La46Al2CrFe3Ge27 in P-1 by ML-r2SCAN -> formation energy -0.73 eV/atom